Formula & Symmetry & Case & Method & Remark & Result \\
\hline
SrSe2 & C2/m & Sb on Se's site, in the growth that favours it most & ML-r2SCAN with HSE06 band edges & further charges may be stable & defect formation energy at mid-gap 2.32 eV \\
LiH$_2$C$_2$O$_3$ & C222$_1$, no. 20 & temperature: 300 & ML-r2SCAN & - & κ$_L$ (avg., isotopically pure, 300 K, r2SCAN-BTE) 2.22 W/m·K \\
amorphous SiO$_2$/HfO$_2$ with a mixed-oxide dipole layer (75% P, 25% Tc) & - & - & ML-r2SCAN & a learned potential made the glass; this method failed a lab check; the HfO2 is largely crystalline & ΔVt -0.459 V \\
AgNb$_{0.5}$Ta$_{0.5}$O$_3$/NaSbO$_3$ heterostructure, coherently strained to (001)-oriented LaGaO$_3$ & - & - & an ML model of a dielectric-dependent hybrid + spin-orbit coupling & this method failed a lab check & valence band offset (AgTa$_{0.5}$Nb$_{0.5}$O$_3$ relative to NaSbO$_3$) 1.62 eV \\